Surrogate-model predictions

We ran ML-predicted HSE06 on Ge substituting for Si and Ge at a site normally held by C side by side in 4H-SiC in P63mc and found that its binding energy for E_F pinned at the conduction band's bottom is -0.1 eV. We ran ML-HSE06 on one Na atom in an interstitial position immediately neighbouring the Hf-on-Mo substitution in bulk 2H-MoS2 and found that its pair binding energy for a Fermi level at the conduction band's bottom is 0.86 eV. We ran ML-HSE06 on a Ti_W substitution paired with a Se vacancy in 2H-WSe2 in P63/mmc and found that its energy gain upon Ti_W(0) + v_Se(0) → Ti_W–v_Se(0) is 0.38 eV. We ran estimated HSE06 on the first-neighbour pair formed by the O vacancy and Cd at a site normally held by Ti in tetragonal SrTiO3 and found that its binding energy of the 0 complex is 0.4 eV. When a Zr dopant on a Cu site paired with interstitial vanadium in cuprite Cu₂O is calculated with estimated HSE06, the E_b for Zr_Cu⁰ + vanadiumᵢ⁰ -> (Zr_Cu–vanadiumᵢ)⁰ (positive means attraction) is 1.23 eV. We ran ML-HSE06 on Te on Ge's site next to interstitial Na in germanium and found that its binding energy associated with Te_Ge(+2) + Na_i(+1) + 2 e⁻ → Te_Ge–Na_i(+1) is 0.13 eV. When the Ga_Ti substitutional defect adjacent to Ta on the Ti sublattice in rutile TiO2 in P42/mnm is calculated with surrogate HSE06, the binding energy (positive if they attract) (Ga_Ti(-1) + Ta_Ti(0) → Ga_Ti–Ta_Ti(-1)) is 0.07 eV. We ran ML-predicted HSE06 on fluorine substituting for phosphorus next to an Y_In substitution in zinc-blende InP and found that its binding energy (positive if they attract) (between neutral defects) is 0.78 eV. We ran estimated HSE06 on a nearest-neighbor pair of Ca substituting for Ge and C at an O site in rutile GeO2 and found that its energy gain upon C_O(+2) + Ca_Ge(-2) → C_O–Ca_Ge(0) is 2.55 eV. When H in an interstitial position adjacent to a vanadium substitutional in Si is calculated with ML-DFT-HSE06, the association energy (vanadium_Si[0] + H_i[+] ⇌ (vanadium_Si-H_i)[+], positive = bound) is 0.61 eV. We ran surrogate HSE06 on the nearest-neighbour pair of a vacancy left by a missing N atom and a single Te atom replacing N in β-Si3N4 and found that its energy gain upon Te_N(-1) + v_N(-1) → Te_N–v_N(-2) is 2.64 eV. When the Ti_In substitutional defect as a nearest neighbour of the S_As substitutional defect in In0.5Ga0.5As, with In and Ga in alternate (001) planes (the real alloy is mostly random) is calculated with ML-HSE06, the binding energy (positive if they attract) (Fermi level at the conduction band's bottom) is -0.26 eV. We ran estimated HSE06 on the nearest-neighbour pair of an interstitial K atom and Si at a site normally held by Hf in Hf0.5Zr0.5O2 in hafnia's polar orthorhombic form, with Hf and Zr in alternate (001) planes and found that its complex binding energy for total charge +1 is 0.83 eV. When Y substituting for Cd paired with a N interstitial in zinc-blende CdTe is calculated with ML-estimated HSE06, the binding energy for E_F pinned at the valence band's top is -0.03 eV. We ran ML-HSE06 on a nearest-neighbor pair of substitutional tellurium on the oxygen sublattice and a F_O substitution in corundum (Al2O3) and found that its fixed-charge binding energy (q = -3) is 1.39 eV. We ran ML-predicted HSE06 on a nearest-neighbor pair of interstitial Na and substitutional Fe on the Si sublattice in α-quartz SiO2 and found that its binding energy (positive if they attract) (Fe_Si(-1) + Na_i(+1) → Fe_Si–Na_i(0)) is 1.26 eV. When In on Ga's site next to interstitial F in β-Ga2O3 is calculated with ML-HSE06, the binding energy (positive if they attract) (between neutral defects) is 0.13 eV. We ran surrogate HSE06 on an extra N atom between lattice sites in the first coordination shell of a single I atom replacing O in bixbyite Sc2O3 and found that its energy released by the reaction I_O(+1) + N_i(-1) → I_O–N_i(0) is 0.63 eV. We ran ML-predicted HSE06 on a single Cd atom replacing In adjacent to Cd on the In sublattice in bixbyite In2O3 in Ia-3 and found that its binding energy (positive if they attract) (Cd_In(0) + Cd_In(0) → Cd_In–Cd_In(0)) is 0.95 eV. We ran ML-HSE06 on Se substituting for C and the Sn-on-C substitution side by side in cubic diamond (C) and found that its binding energy for all-neutral constituents is -0.98 eV. We ran ML-estimated HSE06 on a single Al atom replacing In with the Ga_Zn substitutional defect as its nearest neighbour in InGaZnO4 in P2/m (an ordered alloy) and found that its binding energy (positive if they attract) (Al_In(0) + Ga_Zn(+1) → Al_In–Ga_Zn(+1)) is 0.04 eV. When Al on Si's site next to a vacancy of Si in HfSiO4 in I41/amd is calculated with ML-estimated HSE06, the energy released by the reaction Al_Si(0) + v_Si(0) → Al_Si–v_Si(0) is 0.74 eV. We ran ML-HSE06 on Ca at a Hf site paired with Te substituting for O in monoclinic HfO2 and found that its binding energy at E_F = mid-gap is 0.59 eV. We ran ML-estimated HSE06 on Ag on Al's site next to Li on Al's site in wurtzite AlN and found that its binding energy in the neutral charge state is 0.84 eV.